Task: estimate the ML-r2SCAN meta-GGA result for HfTiAl2 (I4/mmm).
Answer: shear modulus 72 GPa

Q: What does ML-r2SCAN+rVV10 with HSE06 band edges give for monoclinic GdTaO₄(001) covered by orthorhombic Bi₂MoO₆(100) (remark: 4f levels left out)?
A: The valence offset (film less substrate) is 0.48 eV.

Q: What does ML-r2SCAN meta-GGA give for the (100) facet of K₂CuVSe₂S₂ (C2/c, #15)?
A: The surface energy is 0.18 J/m².

Task: estimate the ML-r2SCAN meta-GGA result for Rh4SbTe3 (Pm).
Answer: plasma frequency 3.20 eV